Within ML-DFT (r2SCAN), a V_Ag⁰ center in trigonal CaAg3Zn8 [No. 156] is found to have a change of the net moment by a vacancy of 0.003 μB.
Within ML-r2SCAN+U, triclinic Ca2AlWO6 [No. 2] is found to have an electron density of states mass of 3.1 m_e.
rhombohedral BeCrO2 [No. 166] was studied in ML-DFT (r2SCAN), where its magnetisation equals 0.003 T.
Within ML-r2SCAN+U+rVV10 shifted to the HSE06 gap, trigonal CsCaVCl6 [No. 149] is found to have an onset of direct absorption at 1 per μm of 3.36 eV.
cubic YGaSiF10 [No. 225] was studied in ML-DFT (r2SCAN), where its strongest infrared line equals 706 cm-1.
trigonal Ag3K(CO3)2 [No. 164] was studied in ML-r2SCAN shifted to the HSE06 gap, where its onset of direct absorption at 1 per μm equals 3.85 eV.
Within ML-DFT (r2SCAN), cubic NbMnAl4 [No. 216] is found to have a magnetisation of 0.219 T.
NaCuIn2Te4 [I-4] was studied in ML-DFT (r2SCAN), where its Young's modulus equals 29.3 GPa.